A fitted model's guesses for known or invented materials (not first-principles results).

crystal; functional; remark; ideal work of separation (W_sep) [J/m2]
Cmmm Nb5B6(010) on P-4m2 InGaAs2(100) [zincblende (110)]; ML-r2SCAN+rVV10; this method failed a lab check; 2.88
Pm-3m TlCl(110) on P42/mnm TiO2(110), fit 2; ML-r2SCAN+rVV10; this method failed a lab check; 0.48
PbSe(110) covered by TbHg(110); ML-r2SCAN+rVV10; this method failed a lab check; 1.55
MgPSe3(0001) covered by hexagonal Co(0001); ML-r2SCAN+rVV10; this method failed a lab check; 1.24
ScNiSb(110) covered by PbTe(100), fit 2; ML-r2SCAN+rVV10; this method failed a lab check; 1.21
SnSe(100) [Pnma] covered by YSe(100); ML-r2SCAN+rVV10; this method failed a lab check; 0.77
InF3(01-12) covered by RuAl2(101); ML-r2SCAN+rVV10; this method failed a lab check; 1.72
ScGe(001) covered by NbPd3(112); ML-r2SCAN+rVV10; this method failed a lab check; 3.06
Pt2Te3(0001) covered by Ba3V2O8(0001); ML-r2SCAN+rVV10; this method failed a lab check; 0.32
C2/m TaAs2(20-1) on P-62m Pd2Si(0001); ML-r2SCAN+rVV10; this method failed a lab check; 2.26
MgSe(100) covered by HfN(100); ML-r2SCAN+rVV10; this method failed a lab check; 0.87
Pnma GeSe(001) on P-3m1 La2O3(0001); ML-r2SCAN+rVV10; this method failed a lab check; 0.56